Estimates, from a fitted model

For each compound: ML-estimated volume per atom V₀ [Å³]; ML-estimated heat of formation [eV/atom]; ML-estimated melting point [K]; ML-estimated thermal conductivity [W/(cm K)]
Sr₆Ca₄Si₆S₂₁Cl₂, 23.7 -1.8 1437 0.010
Cs4Br2O, 41.1 -1.7 730 0.0051
monoclinic CoCuV₄O₁₂ (C2/c), 13.22 -2.1 1211 0.027
Na3V3Mn2O13, 12.32 -2.3 1220 0.028
Er₂AlGe₂, 20.5 -0.77 1662 0.14
H₅C₆SeI, 13.50 0.11 515 0.025
orthorhombic V₅Al (Cmmm), 13.97 -0.13 1684 0.12
ErAl9Ru4Ge6 (P42/nmc), 16.20 -0.49 1454 0.062
AlO₈F₃, 12.94 -1.1 404 0.030
Ca0.25Ba0.75SiO3, 15.02 -3.4 1764 0.017
Mg(GaC)2, 12.12 0.02 1494 0.10
TlCeP₄O₁₂, 14.32 -2.7 1196 0.022
GaHBrN, 17.01 -0.70 805 0.040
Ca2SrV0.02P1.98O8, 12.29 -3.2 1795 0.023
SrMgPtF₈, 13.46 -2.8 983 0.013
Hf₇B₆C₃, 11.46 -1.0 3315 0.55
Sr₂PbSe₃F₂, 23.4 -2.2 1145 0.011
Cd3Ag2CSeO8, 13.60 -1.1 1090 0.010
Ba₀.₉K₀.₁Cd₂As₂, 27.1 -0.70 1332 0.020
CsCr4BiO14, 16.27 -1.7 820 0.013
BaMnS₂O₆, 14.57 -2.1 1099 0.016
Zr₀.₉₄Hf₀.₀₆S₀.₂₉Se₁.₇₁, 24.7 -1.5 1533 0.037
TiC₂H₂O₆, 10.46 -1.7 679 0.032
NiH₄Zr₆SeN₂Sb₂, 14.32 -1.1 1717 0.09